Properties predicted by machine learning for real and hypothetical materials (not simulated directly).

LaSeF(10-10) [P63/mmc] on a ZrO2(111) [Fm-3m] substrate; ML-r2SCAN+rVV10 with HSE06 band edges; valence-band offset (film minus the substrate): 2.15 eV